Approximate values from a learned model for materials that may not exist:

ML-DFT-r2SCAN run on BiKOS (C2/m) finished: elastic tensor component C66 = 15.1 GPa
ML-DFT-r2SCAN run on WC2Al12 (Pbcn) finished: elastic tensor component C66 = 84.4 GPa
ML-DFT-r2SCAN run on Pd₂P₇ (C2/m) finished: elastic tensor component C66 = 50.6 GPa
ML-DFT-r2SCAN run on BaZnNiP₂ (I4̄m2) finished: elastic tensor component C66 = 31.4 GPa
ML-r2SCAN+rVV10 run on Sn₇H₄N₂O₂Se (P2₁) finished: elastic tensor component C66 = 16.7 GPa
ML-DFT-r2SCAN run on Y₂Mg (P4/nmm) finished: elastic tensor component C66 = 27.8 GPa
ML-DFT-r2SCAN run on Y3ONS2 (Pnma) finished: elastic tensor component C66 = 51.5 GPa
ML-DFT-r2SCAN run on BaYSc₈Ge₄ (P4₂/mnm) finished: elastic tensor component C66 = 47.2 GPa
ML-DFT-r2SCAN run on Sc₃Cu₂Ag (P4/mmm) finished: elastic tensor component C66 = 49.0 GPa
ML-DFT-r2SCAN run on LaYCo8Ni8 (P4/mmm) finished: elastic tensor component C66 = 43.0 GPa
ML-DFT-r2SCAN run on Sr₆V₂Zn₃In₃Au₈ (P4/mmm) finished: elastic tensor component C66 = 25.3 GPa
ML-r2SCAN+U run on Ba₂YV₃O₈ (P4/mmm) finished: elastic tensor component C66 = 118.1 GPa